According to ML-DFT-HSE06, PbZnAg2S4 (I-4, No. 82) has a predicted least direct gap with spin-orbit coupling of 0.97 eV.
According to ML-DFT-r2SCAN, MoCsSbO5 (P2_1/c, No. 14) has a predicted least direct gap with spin-orbit coupling of 3.79 eV.
According to ML-DFT-HSE06, Nb4Ni5Se5 (I-4) has a predicted least direct gap with spin-orbit coupling of 1.10 eV.
At the ML-DFT-r2SCAN level, In2Cd3O6 (I4/mmm, No. 139) shows a predicted least direct gap with spin-orbit coupling of 0.88 eV.
According to ML-DFT-HSE06, Ta2InSbIr2 (Amm2, No. 38) has a predicted least direct gap with spin-orbit coupling of 1.23 eV.
According to ML-r²SCAN+rVV10, AuLaCaTe3 (P4_2/mmc, No. 131) has a predicted least direct gap with spin-orbit coupling of 0.61 eV.
According to ML-DFT-HSE06, luzonite-type In0.25Ga0.75N has a predicted least direct gap with spin-orbit coupling of 2.11 eV.
At the ML-r²SCAN+rVV10 level, Ca4PuAsBr2 (P2/m) shows a predicted least direct gap with spin-orbit coupling of 0.39 eV.
At the ML-DFT-HSE06 level, BiCs3As2O8 (P-3m1, No. 164) shows a predicted least direct gap with spin-orbit coupling of 4.03 eV.
According to ML-DFT-HSE06, BiAsTeSeS (R3m) has a predicted least direct gap with spin-orbit coupling of 0.51 eV.
At the ML-DFT-r2SCAN level, cubic antiperovskite Li3HS shows a predicted least direct gap with spin-orbit coupling of 4.50 eV.
According to ML-r²SCAN+rVV10, AgTl5PoO2 (P4/mmm, No. 123) has a predicted least direct gap with spin-orbit coupling of 0.49 eV.
According to ML-DFT-HSE06, C24H38Ag4I6N4O4 (P-1, No. 2) has a predicted least direct gap with spin-orbit coupling of 3.60 eV.
According to ML-DFT-HSE06, Ta2Mn2GaBi (I-42d) has a predicted least direct gap with spin-orbit coupling of 0.79 eV.
According to ML-DFT-HSE06, Na2SCl6 (R-3, No. 148) has a predicted least direct gap with spin-orbit coupling of 3.68 eV.
According to ML-r²SCAN+rVV10, SnHg3Se2Cl6 (C2/m, No. 12) has a predicted least direct gap with spin-orbit coupling of 2.56 eV.